- rhombohedral thallium cerium neptunium sulfide (Tl<sub>3</sub>Ce<sub>3</sub>NpS<sub>8</sub>) in R-3m: ML-HSE06 hybrid DFT predicted band gap 2.18 eV
- orthorhombic intermetallic MgZn<sub>8</sub>Cu<sub>2</sub>Ni<sub>2</sub> in Pmn2<sub>1</sub>: ML-r2SCAN meta-GGA formation energy -0.12 eV/atom
- hexagonal Mg<sub>3</sub>Al<sub>8</sub>B<sub>4</sub>N<sub>12</sub>O<sub>3</sub> in P6<sub>3</sub>: ML-r2SCAN meta-GGA shear modulus of elasticity 98 GPa
- monoclinic barium platinum phosphide (BaPt<sub>2</sub>P<sub>3</sub>) in P2<sub>1</sub>/c, interstitial hydrogen atom: ML-r²SCAN with HSE06 band edges (remark: further charges may be stable) trap level E<sub>t</sub> − E<sub>v</sub> (+/0) 0.43 eV
- rhombohedral Ba(BF<sub>4</sub>)<sub>2</sub> in R-3: ML-r²SCAN+rVV10 effective mass of holes 17.3 m₀
- tetragonal intermetallic LaMg<sub>4</sub>Zn<sub>2</sub> in P4<sub>2</sub>/mnm: ML-r2SCAN meta-GGA Drude plasma frequency 3.65 eV
- Ba3MgScNb3Ge2O14 in P1: ML-r²SCAN and HSE06 electronic contribution to the dielectric constant 5.08
- InAs<sub>1−x</sub>P<sub>x</sub> (x = 0.1875)/In<sub>x</sub>Al<sub>1−x</sub>Sb (x = 0.25) interface on a (001) Al<sub>0.125</sub>Ga<sub>0.875</sub>Sb substrate: ML-HSE06+SOC (remark: this method failed a lab check) conduction band discontinuity ΔE<sub>c</sub> (positive if higher in the second layer) 1.32 eV